Q: What does ML-DFT (r2SCAN) give for Mg3Pd4Ga4 in Immm?
A: The −Re(ε)/Im(ε) at a wavelength of 633 nm is 1.03.

Q: What does ML-DFT (r2SCAN) give for ScCuAl in P-62m?
A: The −Re(ε)/Im(ε) at a wavelength of 633 nm is 0.15.